Wherever a method is named below, the value is a machine-learned estimate of what it would give, not a calculation or measurement. Some random noise has been added.

For the La-on-Si substitution paired with an empty Si lattice site at nearest-neighbour distance in hafnon, HfSiO4 (remark: all defects neutral), the binding energy expected from ML-predicted HSE06 is about 0.9 eV.
The ML-predicted r2SCAN+rVV10 number for the relaxed adhesion energy (work per area to split the interface, minimized over which surface keeps the impurity) of Cr(110) on rock salt-type VC(001) with 2/3 ML of Cl between them (remark: this method has passed no lab check, and failed one on pairs that react) is 0.42 J/m2.
Estimated dopant segregation energy (best interface site relative to the semiconductor interior, negative if the interface is preferred) for C substituting for Si in the interfacial region of amorphous ZrO1.71N0.19/SiGe3(001) (remark: an idealized interface; a learned potential made the glass) (ML-predicted r2SCAN): -1.24 eV.
Note that the ML-predicted r2SCAN segregation energy (negative when the best interface site is more stable than a site inside the semiconductor) for one B atom in place of a host Ge atom located at the Ge(001)/amorphous Lu0.8Nb0.2O1.7 boundary (remark: an idealized interface; a learned potential made the glass) is -1.46 eV.
The energy of segregation (dopant at the optimal interface site minus dopant in the semiconductor) for interstitial Mn at an interface site in the amorphous Al0.7Ca0.3O1.35/SiGe3(001) stack (remark: an idealized interface; a learned potential made the glass), according to ML-predicted r2SCAN, is -0.71 eV.
ML-predicted HSE06 predicts the trap binding energy (last interstitial only, all species neutral, positive if trapped) for a single Nb interstitial added to a vacant site bordered by two Zn in substitutional positions in Ge (Fd-3m) to be about 2.0 eV.
ML-predicted HSE06 | substitutional Ca on the Ge site and La occupying one Ge site on neighbouring sites in SiGe | binding energy (neutral pair relative to its separate neutral parts, positive if bound) | 1.7 eV
In the case of an extra Co atom between lattice sites with a single O interstitial as its nearest neighbour in Al2O3 (R-3c), the pair binding strength (energy by which the neutral pair lies below its separate neutral constituents) from ML-predicted HSE06 is 4.6 eV.
Evaluating the binding energy (neutral pair relative to its separate neutral parts, positive if bound) for substitutional Pd on the Cd site directly beside the Co_Cd substitutional defect in zinc-blende CdTe with ML-predicted HSE06 gives 0.4 eV.
The ML-predicted HSE06 data give the pair stabilization energy (energy saved by combining two neutral defects into a neutral complex) for the S monovacancy with Sn at a site normally held by Zn as its nearest neighbour in ZnS as about 2.69 eV.
